Approximate values: calculated results with some random noise added.

Checked the approximate r2SCAN (VASP, on a learned potential's structure, cutoff ev: 450, grain ang: 13, mesh ang: 32, relaxed ang: 9) segregation energy per defect for the 2-fold Cu Σ19(331) GB supercell with S_Cu at the loose site and got -0.50 eV.
According to approximate DFT-HSE06, the binding energy (positive if they attract) (between neutral defects) for O on the S site adjacent to W on the Mo site in molybdenite (MoS₂) (P6₃/mmc, no. 194) equals 0.2 eV.
In this work, the transition level below conduction band (+1/0) for Be on Al's site next to S on N's site in wurtzite AlN (P63mc) at the approximate DFT-HSE06 level is about 5.31 eV.
The approximate r2SCAN (Ansatz, on a learned potential's structure, coarse mesh) number for the segregation energy per defect of a Σ9(114) grain boundary in W with O in hole 1 is -2.5 eV.
Within approximate DFT-r2SCAN, the migration barrier (in all three dimensions) for the Ni–vacancy pair moving on the Ti sublattice in TiN comes to about 2.8 eV.
With the approximate DFT-r2SCAN functional, the lowest energy found relative to the nearest pair (charge +1, 4.47 Å apart) for Al on Ga's site next to Ge on Ga's site in beta-Ga2O3 (C2/m) works out to 0.4 eV.
For reference, the approximate HSE06 with spin–orbit coupling segregation energy from the bulk for P for Si in the film (site 1, with 1 Ti and 3 Si as neighbours) at a contact of amorphous Ti0.50Si0.50 on Si, sample 4 is about -0.79 eV.
Q: What is the approximate DFT-r2SCAN segregation energy (from the interior of Ge) for Cu_i at the GaAs/Ge(110) heterointerface (sheet concentration of 1.46×10¹⁴ atoms/cm²) (remark: another sort of site lies lower)? A: about 0.07 eV.
The approximate DFT-HSE06 functional places the segregation energy (from the interior of In0.5Ga0.5P) for Te replacing As or P at the interface of In₀.₅Ga₀.₅P grown on GaAs(001) (sheet concentration of 1.56×10¹⁴ atoms/cm²) at about -0.03 eV.
Going by approximate DFT-r2SCAN, the free energy of segregation to grain boundaries for the Ti(Zr) alloy at 550 K should be about -0.24 eV.
Evaluating the electron barrier from the first layer into the second for an In₀.₄₃₇₅Al₀.₄₃₇₅Ga₀.₁₂₅Sb/GaSb heterostructure, pseudomorphic on GaSb(001) with approximate HSE06 with spin–orbit coupling gives -0.17 eV.
The approximate PBE0 result for the transition level above valence band (-1/-2) of C on the Si site adjacent to O on the N site in beta-Si₃N₄ (P6₃/m, no. 176) is about 5.0 eV.
